According to ML-HSE06 + spin-orbit coupling, InAs/In0.625Al0.375As on In0.6875Al0.3125As(001) (remark: this method failed a lab check) has a barrier height for holes going from InAs to In0.625Al0.375As of 0.27 eV.